Approximate values from a learned model (not simulated directly):

When SrAg (Cmcm, orthorhombic) is calculated with ML-DFT-r2SCAN (remark: without LO-TO splitting), the highest zone-center phonon is 124 cm⁻¹.
We ran ML-DFT-r2SCAN on Rb2Na2Ho4ThZrO12 (P-6m2) (remark: without LO-TO splitting) and found that its highest zone-center phonon is 661 cm⁻¹.